## K3Mn2H2Cl5 in C2, #5
ML-r2SCAN+rVV10 results
hole mass: 10.6 m_e

## ordered Bi2S1.5Se1.5 in P1, #1
ML-r2SCAN+rVV10 results
hole mass: 0.98 m_e

## CsNaHfTe3 in Cmcm, #63, carriers: holes
ML-HSE06 with spin-orbit coupling where it matters, averaged at 300 K, over all directions results
mean hole mass in HSE06: 0.39 mₑ

## K2Se3 (potassium triselenide) in Immm, #71
ML-r2SCAN+rVV10 results
hole mass: 1.15 m_e